{"compound": "CaZnTeO5", "space_group": "C2/c", "method": "ML-r2SCAN", "CBM effective mass [m_0]": 0.4}
{"compound": "GeS", "space_group": "P4/m", "method": "ML-r²SCAN+rVV10", "CBM effective mass [m_0]": 0.5}
{"compound": "K2Ag2PuS4", "space_group": "C2/m", "method": "ML-r2SCAN", "CBM effective mass [m_0]": 9}
{"compound": "Cs6Tl2ScTe4F23", "space_group": "P2/m", "method": "ML-r²SCAN+rVV10", "CBM effective mass [m_0]": 3}
{"compound": "C12H28BrW", "space_group": "Imm2", "method": "ML-r²SCAN+rVV10", "CBM effective mass [m_0]": 12}
{"compound": "KLa2TaGeO8", "space_group": "P-1", "method": "ML-r2SCAN", "CBM effective mass [m_0]": 5}
{"compound": "YZnInTe3", "space_group": "Cmcm", "method": "ML-r²SCAN+rVV10", "CBM effective mass [m_0]": 0.5}
{"compound": "Sr2AgO2F", "space_group": "R-3m", "method": "ML-r2SCAN", "CBM effective mass [m_0]": 0.8}
{"compound": "ScMoSbO6", "space_group": "Pna21", "method": "ML-r²SCAN+rVV10", "CBM effective mass [m_0]": 3}
{"compound": "RhBO3", "space_group": "Cmcm", "method": "ML-r2SCAN", "CBM effective mass [m_0]": 1.6}
{"compound": "Tb(SeO3)I", "space_group": "Pnma", "method": "ML-r²SCAN+rVV10", "CBM effective mass [m_0]": 3}
{"compound": "C10H13Br3O6", "space_group": "P1", "method": "ML-r²SCAN+rVV10", "CBM effective mass [m_0]": 7}
{"compound": "Mn2MoF7", "space_group": "C2", "method": "ML-r²SCAN+rVV10", "CBM effective mass [m_0]": 0.8}
{"compound": "AgSnO(AsO4)", "space_group": "P4/ncc", "method": "ML-r2SCAN", "CBM effective mass [m_0]": 0.3}
{"compound": "Li3Zn(CO3)(PO4)", "space_group": "P21", "method": "ML-r2SCAN", "CBM effective mass [m_0]": 0.7}
{"compound": "Al2ZnGa2CuO8", "space_group": "P-1", "method": "ML-r2SCAN", "CBM effective mass [m_0]": 8}
{"compound": "Na2Sc2PaS6", "space_group": "C2/m", "method": "ML-HSE06 + spin-orbit coupling", "CBM effective mass [m_0]": 1.2}
{"compound": "KTP-type KGa(PO4)F", "method": "ML-r2SCAN", "CBM effective mass [m_0]": 0.5}
{"compound": "SbAs3Te6", "space_group": "Cm", "method": "ML-r2SCAN", "CBM effective mass [m_0]": 0.18}
{"compound": "ScIn2Ag3Se6", "space_group": "Pna21", "method": "ML-r2SCAN", "CBM effective mass [m_0]": 0.17}
{"compound": "AuTiF6", "space_group": "P-1", "method": "ML-r²SCAN+U", "CBM effective mass [m_0]": 19}
{"compound": "CdZn3CrON4", "space_group": "P1", "method": "ML-r²SCAN+rVV10", "CBM effective mass [m_0]": 1.5}
{"compound": "La2GeTe4", "space_group": "Pbam", "method": "ML-r²SCAN+rVV10", "CBM effective mass [m_0]": 0.4}
{"compound": "Rb2RaSe2", "space_group": "R-3m", "method": "ML-r²SCAN+rVV10", "CBM effective mass [m_0]": 0.3}